Estimates, from a fitted model

# ML-estimated band gap energy [eV]; ML-estimated formation energy [eV/atom]; ML-estimated thermal conductivity [W/(cm K)]; ML-estimated bulk modulus B [gigapascals]; ML-estimated high-frequency dielectric constant
TlCd5Br11 | 3.73, -1.05, 0.0055, 20, 3.9
Na$_{0.5}$Ge$_{0.95}$Si$_{0.05}$Pb$_{1.75}$S$_{4}$ | 2.08, -0.60, 0.0059, 32, 7.2
Ba10SnSe8O4 | 2.43, -2.37, 0.0087, 43, 4.7
SiSe$_{1.77}$S$_{0.23}$ (P6$_{3}$/mmc) | 2.19, -0.61, 0.0291, 14, 5.0
Ag$_{2}$ZnSn$_{0.1}$Ge$_{0.9}$S$_{4}$ | 2.44, -0.49, 0.0073, 61, 5.9
CrSr$_{2}$O$_{5}$ | 1.80, -2.67, 0.0221, 58, 3.8
Eu1.8Ba1.2Se4 | 1.33, -2.11, 0.0124, 52, 7.4
Al0.56In0.03B0.123Ga0.287N | 4.60, -1.22, 0.078, 200, 4.5
BiHSO5 | 3.92, -1.39, 0.0137, 54, 3.7
Zr$_{0.04}$Ge$_{0.96}$O$_{2}$ | 4.82, -2.01, 0.164, 100, 3.3
Zn$_{0.3}$Ga$_{0.7}$P$_{0.93}$S$_{0.07}$ | 2.19, -0.52, 0.149, 80, 9
Tl$_{2}$PtC$_{4}$O$_{4}$ | 2.55, -0.61, 0.0209, 22, 4.2
BaHf$_{0.18}$Zr$_{0.82}$O$_{3}$ | 4.72, -3.69, 0.0445, 160, 4.4
CsSb$_{0.3}$Ta$_{0.7}$O$_{3}$ | 4.16, -2.58, 0.0120, 59, 3.4
Sr$_{6}$CaTi(BO$_{3}$)$_{6}$ | 3.91, -3.13, 0.0192, 74, 3.1
CdO9 | 2.42, -0.11, 0.0155, 19, 3.4